- K6Sb3V3O12(BO3)4 (0 1 0) (space group P21/c): ML-r2SCAN IP 5.63 eV
- BaZn8As2P4 (1 0 7) (space group Immm): ML-r2SCAN IP 4.16 eV
- InY2AlO6 (space group P21/m), (100) surface: ML-r2SCAN IP 6.15 eV
- NaLiBe4Zn4N6 (-1 1 2) (space group P1): ML-r2SCAN IP 3.70 eV
- Sr2SbN3 (space group C2/m), (10-1) surface: ML-r2SCAN+rVV10 IP 3.34 eV
- Ca3Ti2VN6 (1 -1 0) (space group P-1): ML-r2SCAN IP 2.58 eV
- AlGa5Ge6N14 (10-11) (space group P63/mmc): ML-r2SCAN IP 5.49 eV
- zinc diazide (0 0 1) (space group Fddd): ML-r2SCAN IP 6.88 eV
- BaZn3Se4 (space group I-42m), (001) surface: ML-r2SCAN+rVV10 IP 5.16 eV
- CsMg4O4F (space group I4/m), (103) surface: ML-r2SCAN IP 3.83 eV
- bismuth oxyselenide (1 0 1) (space group Pnnm): ML-r2SCAN+rVV10 IP 4.66 eV
- RbTeF5 (0 1 1) (space group Pnma): ML-r2SCAN+rVV10 IP 7.44 eV
- GaSF (2 0 1) (space group P42/mmc): ML-PBEsol IP 7.06 eV
- NbZnPbO4 (0 1 0) (space group P-1): ML-r2SCAN IP 4.09 eV
- ScHSiO3 (space group P-62c), (10-10) surface: ML-r2SCAN IP 6.69 eV
- Ba2LaYO6 (0 1 0) (space group C2/m): ML-r2SCAN+rVV10 IP 3.97 eV
- BiRuS (0 1 0) (space group P21/c): ML-r2SCAN IP 4.57 eV
- LuCS3 (space group P63cm), (10-10) surface: ML-r2SCAN+U IP 6.07 eV
- GaSc4N5 (1 0 0) (space group I-4m2): ML-r2SCAN IP 3.92 eV
- CPS (1 0 0) (space group P213): ML-r2SCAN IP 5.93 eV
- Be3Sr4O7 (1 2 1) (space group Immm): ML-r2SCAN+rVV10 IP 3.87 eV
- GeW2O8 (1 0 -1) (space group P2/c): ML-r2SCAN IP 8.89 eV
- Gd3GaO6 (1 1 0) (space group Cmc21): ML-r2SCAN IP 5.33 eV
- KCdAlP2 (space group P2/m), (11-1) surface: ML-r2SCAN IP 3.97 eV